Estimates, from a fitted model

Table. ML-estimated transverse sound velocity [km s⁻¹].
Ca3Al6AgRhSe14 is 2.12
ScAsH4O6 is 2.90
KGaP2S7 is 2.07
Pd0.3Au0.7 is 1.46
MnOSb is 2.21
Sn0.3In0.7 is 1.19
SrFeSn is 2.29
BeSiSb2 is 2.97
Li1.98K0.02O is 5.6
La2Se2S is 2.32
Mg1.9Zn0.1Si0.44Sn0.55Bi0.01 is 3.41
MgSb2As2F18 is 1.68
YNiGe2 is 2.58
Mo0.1V0.9Rh is 3.17
RePt2 is 2.73
ErSi0.835Ge0.835 is 2.73
Ti3Cu4Re is 2.81
Y3Al5Se12 is 2.39
BaFeS2 is 2.29
Ag2Se0.9S0.1 (P2_12_12_1) is 1.22
Sr6In5N is 2.08
BaFe1.9Co0.1As2 is 2.49
LiNdBr4 is 1.56
Ta4Fe6Cu3O22 is 3.05